Surrogate-model predictions

With surrogate r2SCAN+rVV10, we obtain for ZrO₂(101) (P4₂/nmc) deposited on InOF(011) (Fddd) a work of interfacial separation of 2.06 J m⁻².
Calculations on P21/c HfO2(10-1) on C2/m MgV2O6(001) with surrogate r2SCAN+rVV10 yield a work of interfacial separation of 1.59 J m⁻².
Calculations on Cmcm YGe3(010) on Pm-3m YbPd(111) with surrogate r2SCAN+rVV10 yield a work of interfacial separation of 2.78 J m⁻².
Calculations on P63/mmc Tm(10-11) on P63/m Ti3Se4(10-10) with surrogate r2SCAN+rVV10 yield a work of interfacial separation of 2.43 J m⁻².
Calculations on LiI(100) (Fm3̄m) deposited on MgSb₂O₆(100) (P4₂/mnm) with surrogate r2SCAN+rVV10 yield a work of interfacial separation of 0.47 J m⁻².
Calculations on Pd₂Ge(101̄0) (P6̄2m) deposited on NbRu(101) (P4/mmm) with surrogate r2SCAN+rVV10 yield a work of interfacial separation of 3.84 J m⁻².
With surrogate r2SCAN+rVV10, we obtain for Dy(101̄1) (P6₃/mmc) deposited on BN(0001) (P6₃/mmc) (remark: this method failed a lab check: work of separation) a work of interfacial separation of 0.82 J m⁻².
With surrogate r2SCAN+rVV10, we obtain for Cd(0001) (P6₃/mmc) deposited on WC(101̄1) (P6̄m2) a work of interfacial separation of 2.15 J m⁻².
With surrogate r2SCAN+rVV10, we obtain for BaBiO₃(001) (C2/m) deposited on InS(101) (Pnnm) a work of interfacial separation of 0.87 J m⁻².
Calculations on Bi₂O₂Se(103) (I4/mmm) deposited on KLuS₂(101̄4) (R3̄m) with surrogate r2SCAN+rVV10 yield a work of interfacial separation of 1.02 J m⁻².
With surrogate r2SCAN+rVV10, we obtain for NbGe₂(0001) (P6₂22) deposited on MoS₂(0001) (R3m) (remark: this method failed a lab check: work of separation) a work of interfacial separation of 0.73 J m⁻².
With surrogate r2SCAN+rVV10, we obtain for Ni₃S₂(101̄1) (R32) deposited on BaTiO₃(100) (Amm2) (remark: this method failed a lab check: work of separation) a work of interfacial separation of 1.25 J m⁻².
Calculations on As(0001) (R3̄m) deposited on GaN(0001)A (P6₃mc) with surrogate r2SCAN+rVV10 (remark: this method failed a lab check: work of separation) yield a work of interfacial separation of 1.52 J m⁻².
With surrogate r2SCAN+rVV10, we obtain for Fm-3m Co(100) on I-42d ZnSiAs2(100) (remark: this method failed a lab check: work of separation) a work of interfacial separation of 2.34 J m⁻².
With surrogate r2SCAN+rVV10, we obtain for ScPt(110) (Pm3̄m) deposited on Mo₂N(101) (I4₁/amd) a work of interfacial separation of 3.68 J m⁻².
With surrogate r2SCAN+rVV10, we obtain for LaPb₃(111) (Pm3̄m) deposited on La(0001) (P6₃/mmc) a work of interfacial separation of 1.74 J m⁻².
With surrogate r2SCAN+rVV10, we obtain for IrGe₄(101̄1) (P3₁21) deposited on Ho(0001) (P6₃/mmc) a work of interfacial separation of 3.2 J m⁻².
Calculations on SrAgP(101̄2) (P6₃/mmc) deposited on HgI₂(001) (P4₂/nmc) with surrogate r2SCAN+rVV10 yield a work of interfacial separation of 1.05 J m⁻².
Calculations on Ca(100) (Fm3̄m) deposited on NaTmS₂(101̄4) (R3̄m) with surrogate r2SCAN+rVV10 (remark: this method failed a lab check: work of separation) yield a work of interfacial separation of 1.38 J m⁻².
Calculations on C(110) (Fd3̄m) deposited on V₂O₅(001) (P2₁/m) with surrogate r2SCAN+rVV10 yield a work of interfacial separation of 1.07 J m⁻².
With surrogate r2SCAN+rVV10, we obtain for PtSe₂(0001) (P3̄m1) deposited on Nb₃B₂(110) (P4/mbm) a work of interfacial separation of 2.47 J m⁻².
With surrogate r2SCAN+rVV10, we obtain for Be(101̄0) (P6₃/mmc) deposited on CuSe₂(010) (Pnnm) a work of interfacial separation of 1.43 J m⁻².
With surrogate r2SCAN+rVV10, we obtain for LuMg(100) (Pm3̄m) deposited on Pd(100) (Fm3̄m) a work of interfacial separation of 4.83 J m⁻².
With surrogate r2SCAN+rVV10, we obtain for P63/mmc NbSe2(0001) on Pnma NiGe(001) a work of interfacial separation of 1.2 J m⁻².
Calculations on PdSb₂(100) (Pa3̄) deposited on Mg₂Ge(110) (Fm3̄m) with surrogate r2SCAN+rVV10 (remark: this method failed a lab check: work of separation) yield a work of interfacial separation of 1.22 J m⁻².
With surrogate r2SCAN+rVV10, we obtain for Mg(0001) (P6₃/mmc) deposited on HgIn(011̄2) (R3̄m) a work of interfacial separation of 1.28 J m⁻².
Calculations on Pt₂Si₃(101̄0) (P6₃/mmc) deposited on Mo(100) (Im3̄m) with surrogate r2SCAN+rVV10 yield a work of interfacial separation of 4.52 J m⁻².
Calculations on Cd(0001) (P6₃/mmc) deposited on ZrO₂(111) (Fm3̄m) with surrogate r2SCAN+rVV10 (remark: this method failed a lab check: work of separation) yield a work of interfacial separation of 0.52 J m⁻².
Calculations on Os(0001) on top of CdF₂(110) (fluorite structure) with surrogate r2SCAN+rVV10 (remark: this method failed a lab check: a work of adhesion's change between two substrates) yield a work of separation (WoS) of 1.28 J m⁻².
With surrogate r2SCAN+rVV10, we obtain for Pm-3m TmTl(110) on Cmcm Hf3AlN(010) a work of interfacial separation of 2.92 J m⁻².
Calculations on TaN(101̄0) (P6̄2m) deposited on CuInS₂(110) (I4̄2d) with surrogate r2SCAN+rVV10 (remark: this method failed a lab check: work of separation) yield a work of interfacial separation of 2.31 J m⁻².
Calculations on Ca(001) on Nb2C(01−12) (anti-CdI2 structure) with surrogate r2SCAN+rVV10 (remark: this method has passed no lab check, and failed one on pairs that react) yield a work of separation (WoS) of 1.94 J m⁻².